formula & space group & theory & hydrostatic bulk modulus [GPa] \\
\hline
intermetallic LaMgPtCd & P63mc & ML-DFT (r2SCAN) & 69 \\